Machine-learning estimates, not calculations

formula	theory	remark	work of separation [J/m²]
Ta2N (11-2-1) [P-31m]/SrF2 (111) [Fm-3m] interface	ML-estimated r²SCAN+rVV10	this method failed a lab check: work of separation	0.78
HfO2 (10-1) [P21/c]/BaTe2 (112) [I4/mcm] interface	ML-estimated r²SCAN+rVV10	-	1.05
Ce (111) coating on N-terminated tungsten carbide-type TaN (10−12)	ML-estimated r²SCAN+rVV10	this method has passed no lab check, and failed one on pairs that react	3.73
V (100) [Im-3m]/BaMg2Sb2 (0001) [P-3m1] interface	ML-estimated r²SCAN+rVV10	this method failed a lab check: work of separation	1.76
Sc3InN (110) [Pm-3m]/TiAl (101) [P4/mmm] interface	ML-estimated r²SCAN+rVV10	-	2.06
Ti3InN (110) [Pm-3m]/MgRh2O4 (110) [Fd-3m] interface	ML-estimated r²SCAN+rVV10	this method failed a lab check: work of separation	5.55
TaIrTe4 (001) [Pmn21]/NbAs2 (001) [C2/m] interface	ML-estimated r²SCAN+rVV10	-	1.16
Zr (10-11) [P63/mmc]/PdCu3 (100) [Pm-3m] interface	ML-estimated r²SCAN+rVV10	-	3.93
LaRu2 (110) [Fd-3m]/NiSb2 (010) [Pnnm] interface	ML-estimated r²SCAN+rVV10	-	2.77
Pt3Si (11-1) [C2/m]/BaAgSb (0001) [P63/mmc] interface	ML-estimated r²SCAN+rVV10	this method failed a lab check: work of separation	1.08
Pnma NiGe(001) on P42/mmc PtS(101)	ML-estimated r²SCAN+rVV10	this method failed a lab check: work of separation	1.84
Ti3Ge (110) [I-4]/W2C (111) [Pbcn] interface	ML-estimated r²SCAN+rVV10	-	4.25
MgO (100) [Fm-3m]/RbN3 (112) [I4/mcm] interface	ML-estimated r²SCAN+rVV10	-	0.48
LaRh (010) [Cmcm]/CaF2 (110) [Fm-3m] interface	ML-estimated r²SCAN+rVV10	this method failed a lab check: work of separation	0.96
Ca4As2O (001) [I4/mmm]/LiCl (100) [Fm-3m] interface	ML-estimated r²SCAN+rVV10	-	0.4
TiRu (100) [Pm-3m]/Co (10-10) [P63/mmc] interface	ML-estimated r²SCAN+rVV10	-	4.74